# Estimates from a network trained on simulations for known or invented materials

crystal & space group & functional & remark & result \\
\hline
Sc₂Rh₃Si & R3̄m, No. 166 & ML-DFT (r2SCAN) & - & ε_2 at 0.75 eV excluding the intraband (Drude) term 41.6 \\
TlNdS2 & R-3m & ML-r2SCAN+rVV10 and r2SCAN & - & m* (hole polaron) 0.42 m0 \\
U₂CuAu₃ & Fmmm, No. 69 & ML-DFT (r2SCAN) & - & ħω_p (intraband, unscreened) 2.65 eV \\
Pt2SbS3 & P-3m1 & ML-DFT (r2SCAN) & - & volume-normalised absorption cross-section of a small spherical particle in water over 400–700 nm 14.0 μm²/μm³ \\
Mg₂NbN₃ & C2/c, No. 15 & ML-DFT (r2SCAN) & - & maximum polar LO phonon wavenumber 844 1/cm \\
Mn₄V₃O₈F₆ & P2₁/m, No. 11 & ML-r2SCAN+U shifted to the HSE06 gap & - & double refraction at long wavelengths 0.243 \\
SrMg2N2 & P-3m1 & ML-r2SCAN shifted to the HSE06 gap & - & RI at 589 nm (polarization ⊥ c) 2.37 \\
copper(II) pyrovanadate & C2/c, No. 15 & ML-r2SCAN and HSE06 & - & optical refractive index 2.02 \\
HfGeSi & Cmcm, No. 63 & ML-DFT (r2SCAN) & - & second-order elastic constant C44 94.0 GPa \\
Cs₄ZrO₄ & R3̄, No. 148 & ML-hybrid DFT (HSE06) & - & estimated smallest direct gap 4.37 eV \\
WPt9Al2 & P21/m & ML-DFT (r2SCAN) & - & ρλ along the worst axis 40.8 ×10⁻¹⁶ Ω m² \\
Im-3m Na(110) on P61 In2Se3(10-10) & - & ML-r2SCAN+rVV10 with HSE06 band edges & this method failed a lab check & p-type Schottky barrier height 1.74 eV \\